# Neural-network predictions for known or invented materials (not calculations)

Nb2VN5(1 1 0) slab (space group #63) by ML-DFT (r2SCAN) -> ionization energy 5.69 eV